triclinic Sc2CuGe3 (P-1) was studied in ML-r2SCAN, where its Im ε_inter at ħω = 1.5 eV equals 27.2.
tetragonal TaPd6Ni (P4/mmm) was studied in ML-r2SCAN, where its Im ε_inter at ħω = 1.5 eV equals 39.6.
monoclinic CaCoGe2 (P21/m) was studied in ML-r2SCAN, where its Im ε_inter at ħω = 1.5 eV equals 17.3.
Within ML-r2SCAN, tetragonal BaScAuP (P4/nmm) is found to have an Im ε_inter at ħω = 1.5 eV of 6.4.
rhombohedral La2Ga2Se (R-3m) was studied in ML-r2SCAN+rVV10, where its Im ε_inter at ħω = 1.5 eV equals 16.8.
orthorhombic As2Ir2Ni (Immm) was studied in ML-r2SCAN, where its Im ε_inter at ħω = 1.5 eV equals 26.0.
MnRhN (Pnma) was studied in ML-r2SCAN, where its Im ε_inter at ħω = 1.5 eV equals 28.9.
Within ML-r2SCAN+U, PbEuMnO4 (I4mm) is found to have an Im ε_inter at ħω = 1.5 eV of 1.63.
Cu5Ni (R3) was studied in ML-r2SCAN, where its Im ε_inter at ħω = 1.5 eV equals 22.2.
Within ML-r2SCAN+rVV10, Sc3Mo2N5 (P-3) is found to have an Im ε_inter at ħω = 1.5 eV of 19.8.
Within ML-r2SCAN, tetragonal SrLaZnIn (P4/nmm) is found to have an Im ε_inter at ħω = 1.5 eV of 22.8.
tetragonal Yb2BeGe2 (P4/mbm) was studied in ML-r2SCAN, where its Im ε_inter at ħω = 1.5 eV equals 14.1.
triclinic LaAl4GaNiAg (P1) was studied in ML-r2SCAN, where its Im ε_inter at ħω = 1.5 eV equals 25.3.
Within ML-r2SCAN, tetragonal Sr4P2PdRhAu12 (I4mm) is found to have an Im ε_inter at ħω = 1.5 eV of 19.3.
orthorhombic CsSc9V3Te14 (Imm2) was studied in ML-r2SCAN, where its Im ε_inter at ħω = 1.5 eV equals 4.71.
Within ML-r2SCAN, tetragonal Er2YO2 (I4/mmm) is found to have an Im ε_inter at ħω = 1.5 eV of 9.1.
tetragonal CaAl5 (P-421m) was studied in ML-r2SCAN, where its Im ε_inter at ħω = 1.5 eV equals 37.4.
orthorhombic ScHfGa4 (Immm) was studied in ML-r2SCAN, where its Im ε_inter at ħω = 1.5 eV equals 24.0.
Within ML-r2SCAN, tetragonal Y3AgAl (P4/m) is found to have an Im ε_inter at ħω = 1.5 eV of 21.2.
tetragonal La6YZn3P12Pt9 (P-4m2) was studied in ML-r2SCAN, where its Im ε_inter at ħω = 1.5 eV equals 13.9.
BaYAg (P63/mmc) was studied in ML-r2SCAN, where its Im ε_inter at ħω = 1.5 eV equals 17.4.
Ca5Ru2Au (I4/mcm) was studied in ML-r2SCAN, where its Im ε_inter at ħω = 1.5 eV equals 21.9.
Within ML-r2SCAN, LiTbV3Pd33 (P-3m1) is found to have an Im ε_inter at ħω = 1.5 eV of 34.7.
monoclinic MgNi3Al6 (P21/m) was studied in ML-r2SCAN, where its Im ε_inter at ħω = 1.5 eV equals 22.2.
Pr4NbNi5Sb5 (R3m) was studied in ML-r2SCAN, where its Im ε_inter at ħω = 1.5 eV equals 19.2.
monoclinic Mo2Pb2S7 (C2/m) was studied in ML-r2SCAN+rVV10, where its Im ε_inter at ħω = 1.5 eV equals 6.5.
cubic FePdRhGa (F-43m) was studied in ML-r2SCAN, where its Im ε_inter at ħω = 1.5 eV equals 16.4.
orthorhombic CaIrSn4 (Cmcm) was studied in ML-r2SCAN, where its Im ε_inter at ħω = 1.5 eV equals 29.1.
hexagonal MgSc4N2Se (P-6m2) was studied in ML-r2SCAN, where its Im ε_inter at ħω = 1.5 eV equals 12.3.
Within ML-r2SCAN, hexagonal SrLa5MgIn6Co5 (P63/mcm) is found to have an Im ε_inter at ħω = 1.5 eV of 25.5.
orthorhombic BaPd5Ga2 (Immm) was studied in ML-r2SCAN, where its Im ε_inter at ħω = 1.5 eV equals 25.1.
tetragonal Si3Ni24AsIr8Pt8 (P4/mmm) was studied in ML-r2SCAN, where its Im ε_inter at ħω = 1.5 eV equals 36.3.